Machine-learning estimates, not calculations

monoclinic HfO2, O self-interstitial adjacent to a Ni interstitial defect (O(i)–Ni(i)) | ML-HSE06 (remark: shallow levels aren't counted) | charge-state transition level (2+/3+) referenced to the VBM 1.01 eV
cubic BN, F interstitial defect adjacent to a Be substitutional on B (F(i)–Be(B)) | surrogate HSE06 | association energy (positive if bound) for Fermi energy at the valence band edge 1.71 eV
InGaZnO4 (P2/m), La on Zn's site next to S on O's site, an ordered alloy | ML-HSE06 | association energy (positive if bound) for (La(Zn)-S(O))[3+] from La(Zn)[1+] + S(O)[2+] -0.44 eV
wurtzite AlN (P63mc, hexagonal), V(Al)-mediated Mn(Al) diffusion, +1 charge state | ML-predicted r2SCAN | migration barrier 2.96 eV
C (Fd-3m), N on C's site next to interstitial Cu | ML-HSE06 (remark: shallow levels aren't counted) | charge-state transition level (1+/2+) referenced to the VBM 0.94 eV
ZnTe (F-43m, cubic), La substitutional on Zn adjacent to a C substitutional on Te (LaZn–CTe) | ML-HSE06 | association energy (positive if bound) for neutral defects 2.72 eV
molybdenite (MoS2) (P63/mmc, hexagonal), I substitutional on S adjacent to a C substitutional on S (IS–CS) | surrogate HSE06 | association energy (positive if bound) for (C(S)-I(S))[1−] from C(S)[2−] + I(S)[1+] 1.06 eV
α-quartz SiO2 (P3221, trigonal), Sn substitutional on Si adjacent to an As substitutional on O (SnSi–AsO) | surrogate HSE06 | association energy (positive if bound) for neutral defects 0.85 eV
rock-salt MgO (Fm-3m, cubic), Pt diffusing interstitially, +2 charge state | estimated r2SCAN | migration barrier 1.37 eV
monoclinic ZrO2, W substitutional on Zr adjacent to a Sc substitutional on Zr (WZr–ScZr) | estimated HSE06 (remark: shallow levels aren't counted) | charge-state transition level (0/1+) referenced to the VBM 3.16 eV
β-Si3N4, O substitutional on N adjacent to a Fe substitutional on Si (ON–FeSi) | ML-estimated HSE06 | association energy (positive if bound) for neutral defects 4.38 eV
ZrHfO4 (Pc, monoclinic), O self-interstitial adjacent to a Zn substitutional on Hf (O(i)–Zn(Hf)), ordered alloy | ML-predicted HSE06 | association energy (positive if bound) for neutral defects 1.48 eV
β-Ga2O3 (C2/m, monoclinic), B diffusing interstitially, +1 charge state | surrogate r2SCAN | migration barrier 1.15 eV
wurtzite GaN (P63mc), In on Ga's site next to Te on N's site | surrogate HSE06 (remark: shallow levels aren't counted) | charge-state transition level (1+/2+) referenced to the VBM 0.25 eV
hexagonal La2O3, Te substitutional on O adjacent to an In substitutional on La (TeO–InLa) | surrogate HSE06 | association energy (positive if bound) for (In(La)-Te(O))[2+] from In(La)[0] + Te(O)[2+] 1.17 eV
4H-SiC, Na interstitial defect adjacent to a B substitutional on Si (Na(i)–B(Si)) | estimated HSE06 | association energy (positive if bound) for (B(Si)-Na(i))[0] from B(Si)[1−] + Na(i)[1+] 0.93 eV
ordered zinc-blende SiGe (F-43m, cubic), Pd diffusing interstitially, +1 charge state | ML-r2SCAN | migration barrier 0.3 eV
zircon-type ZrSiO4, Sn substitutional on Zr adjacent to a Fe substitutional on Zr (SnZr–FeZr) | ML-estimated HSE06 | association energy (positive if bound) for (Fe(Zr)-Sn(Zr))[1+] from Fe(Zr)[1+] + Sn(Zr)[0] -0.05 eV
wurtzite BeO (P63mc, hexagonal), Au diffusing interstitially, +1 charge state | ML-HSE06 | migration barrier 0.77 eV
cubic Y2O3, Be substitutional on Y adjacent to a Be substitutional on Y (BeY–BeY) | ML-HSE06 (remark: shallow levels aren't counted) | charge-state transition level (2−/0) under the CBM 3.8 eV
zinc-blende InP (F-43m, cubic), vanadium diffusing interstitially, +3 charge state | estimated r2SCAN | migration barrier 1.44 eV
zinc-blende AlAs (F-43m, cubic), Ta diffusing interstitially, +4 charge state | ML-estimated r2SCAN | migration barrier 1.97 eV
zinc-blende GaSb (F-43m), C on Sb's site next to Sc on Ga's site | ML-estimated HSE06 | association energy (positive if bound) for (C(Sb)-Sc(Ga))[1−] from C(Sb)[1−] + Sc(Ga)[0] 0.33 eV
rhombohedral TaLiO3 (R3c, rhombohedral), In diffusing interstitially, +1 charge state | estimated HSE06 | migration barrier 1.21 eV
diamond cubic Si (Fd-3m, cubic), Mn interstitial defect adjacent to a substitutional Pt atom (Mn(i)–Pt(Si)) | ML-HSE06 | association energy (positive if bound) for neutral defects 1.57 eV
CuAu-type GaInAs2, Li substitutional on Ga adjacent to a C substitutional on As (LiGa–CAs), ordered alloy | surrogate HSE06 | association energy (positive if bound) for neutral defects 0.33 eV
rhombohedral AlLaO3 (R-3c, rhombohedral), Ge diffusing interstitially, neutral | surrogate HSE06 | migration barrier 0.91 eV
rutile SnO2, N interstitial defect adjacent to a H interstitial defect (N(i)–H(i)) | ML-predicted HSE06 | association energy (positive if bound) for (H(i)-N(i))[2+] from H(i)[1+] + N(i)[1+] 0.06 eV
hafnon (HfSiO4), Ti substitutional on Hf adjacent to a S substitutional on O (TiHf–SO) | surrogate HSE06 (remark: shallow levels aren't counted) | charge-state transition level (2+/4+) referenced to the VBM 0.95 eV
alpha-Al2O3 (R-3c), Ga on Al's site next to Nb on Al's site | ML-HSE06 (remark: shallow levels aren't counted) | charge-state transition level (1+/2+) referenced to the VBM 3.74 eV
wurtzite ZnO, Zn self-interstitial adjacent to a Sn substitutional on Zn (Zn(i)–Sn(Zn)) | surrogate HSE06 (remark: shallow levels aren't counted) | charge-state transition level (2+/4+) referenced to the VBM 1.45 eV